strontium aluminum osmium oxide Sr2AlOsO6 (P-3m1, no. 164); ML-r²SCAN; hole mass: 2.32 m0
BiOBr monolayer contacted by Ta(110); ML-r2SCAN+rVV10; unrelaxed work of adhesion: 0.65 J/m^2
C20H20AsF6O4S12 (P-1); ML-r2SCAN+rVV10; ΔH_f: -0.33 eV/atom
Im-3 IrP3(100) on P63/mmc Al5C3N(0001); ML-r2SCAN+rVV10 (remark: this method failed a lab check); work of separation W_sep: 0.86 J/m^2